| Compound | Space group | Method | Mean linear thermal expansion at 300 K by r2SCAN [10⁻⁶/K] |
|---|---|---|---|
| CrCo3Si3 | P-3m1 | ML-r2SCAN, quasi-harmonic to first order | 10 |
| Ge2SiO6 | Ibam, no. 72 | ML-r2SCAN, quasi-harmonic to first order | 5 |